Compound  Space group  Functional  Bulk modulus B [GPa]
LaCoHf₂N₄  Immm  ML-r²SCAN  207